Estimates from a network trained on simulations for materials that may not exist:

At the ML-r2SCAN and HSE06 level, Sn5V3O13 (P63/m) shows an electronic contribution to the dielectric constant of 4.70. At the ML-HSE06 level, Fe₂MnGeS₂O₂ (R3m, #160) shows an electronic contribution to the dielectric constant of 7.43. According to ML-r2SCAN and r2SCAN+rVV10, sodium strontium gallium arsenide (Na₃Sr₃GaAs₄) (P6₃mc, #186) has an electronic contribution to the dielectric constant of 7.44. According to ML-HSE06, copper strontium nickel fluoride (CuSrNiF₆) (C2/c, #15) has an electronic contribution to the dielectric constant of 2.17. At the ML-r2SCAN level, In₂P₃N₇ (Cmc2₁, #36) shows an electronic contribution to the dielectric constant of 5.47. According to ML-HSE06, CsPuI4 (P-42c) has an electronic contribution to the dielectric constant of 3.63. According to ML-r2SCAN, sodium scandium hafnium sulfide (NaScHf₂S₆) (C2/m, #12) has an ε_elec from r2SCAN of 5.83. At the ML-HSE06 level, scandium copper calcium phosphide (ScCuCaP₂) (P3m1, #156) shows an electronic contribution to the dielectric constant of 11.4. At the ML-HSE06 level, rubidium cerium gold selenide (RbCeAuSe₃) (Cmcm, #63) shows an electronic contribution to the dielectric constant of 7.03. At the ML-HSE06 level, SiGeTeSeS₂ (P2₁/c, #14) shows an electronic contribution to the dielectric constant of 5.29. At the ML-r2SCAN level, RbAsO2 (Pbcm) shows an electronic contribution to the dielectric constant of 2.89. At the ML-r2SCAN+U and HSE06 level, barium manganese titanium oxide (Ba₂MnTiO₆) (R3̄m, #166) shows an electronic contribution to the dielectric constant of 5.27.